Estimates, from a fitted model

# ML-estimated enthalpy of formation [eV/atom]; ML-estimated melting point [K]
Li2Zr = 0.05 835
Ca5Hg2P3F3 = -2.1 1411
DyH3 = -0.63 1400
Lu2IO6 = -2.4 1884
Er2ZnO4 (Fd-3m) = -3.3 2202
Nb2Ni = -0.15 1752
Ir2Se3 = -0.37 1604
TlCuNi (P4/nmm) = 0.07 905